Estimated by a model fitted to DFT

Compound; System; Theory; Binding energy (positive if they attract) (Ti_Hf(0) + H_i(+1) → Ti_Hf–H_i(+1)) [eV]
ferroelectric orthorhombic HfO2; Ti-H pair (Ti_Hf–H_i); surrogate HSE06; 0.21